Rough figures, taken from calculations and perturbed at random

Formula & Space group & System & Method & Remark & Result \\
\hline
baddeleyite-type HfO2 & - & 1NN complex of one Mg atom in place of a host Hf atom with the S_O substitutional defect & approximate HSE06 & - & 0/-2 thermodynamic level (from VBM) 2.6 eV \\
GaN & P63mc & +1 state of Na interstitial, wurtzite & approximate r2SCAN & - & kinetic barrier to long-range diffusion (along [0 0 1]) 2.14 eV \\
α-Al2O3 & - & single C atom replacing O adjacent to Zn at a site normally held by Al & approximate HSE06 & - & energy released by the reaction C_O(0) + Zn_Al(-1) → C_O–Zn_Al(-1) 0.18 eV \\
4H-SiC & - & Si vacancy and N on the C sublattice side by side & approximate HSE06 & N_C–v_Si can rearrange into a lower defect; v_Si can rearrange into a lower defect & binding energy (positive if they attract) (N_C(+1) + v_Si(0) → N_C–v_Si(+1)) 0.56 eV \\
crystalline InGaZnO4, with Ga and Zn ordered in rows & - & complex of Al substituting for Ga and F substituting for O at nearest-neighbour separation & approximate HSE06 & - & binding energy (positive if they attract) (Al_Ga(0) + F_O(+1) → Al_Ga–F_O(+1)) -0.18 eV \\
zircon, ZrSiO4 & - & Al_Si-P_Si complex & approximate HSE06 & - & transition level for 0/-2 relative to the VBM 5.95 eV \\
zinc-blende SiGe & - & vacancy of Ge next to a vacancy of Si, an ordered alloy & approximate HSE06 & v_Ge–v_Si can rearrange into a lower defect & (-1/-2) level measured from the valence band maximum 0.96 eV \\
zinc-blende GaP & F-43m & H interstitial beside substitutional Zn on the Ga sublattice & approximate HSE06 & - & ε(0/-2) referenced to the valence band edge 1.78 eV \\
bulk 2H-MoS2 & - & Se_S with a neighbouring V_S, q = 0 & approximate HSE06 & At the highest saddle the closed shell isn't the lowest electronic state; If the spin changes on the way, to 2 unpaired electrons, the barrier in r2SCAN could be as low as 2.49 eV; If the spin changes on the way, to 2 unpaired electrons, the barrier in HSE06 could be as low as 2.41 eV & hopping barrier for long-range diffusion (within the (0 0 1) plane) 3.01 eV \\
ZnTe & F-43m & first-neighbour pair formed by the N_Te substitutional defect and substitutional Cl on the Te site & approximate HSE06 & - & binding energy for Cl_Te(+1) + N_Te(-1) → Cl_Te–N_Te(0) 0.72 eV \\
cuprite Cu2O & - & single Cu vacancy in the first coordination shell of Cl substituting for O & approximate HSE06 & - & complex binding energy, Cl_O(0) + v_Cu(-1) → Cl_O–v_Cu(-1) 1.49 eV \\
h-BN & P63/mmc & C occupying one N site directly beside substitutional Mg on the B site & approximate HSE06 & - & pair binding energy (C_N(0) + Mg_B(+1) → C_N–Mg_B(+1)) 0.79 eV \\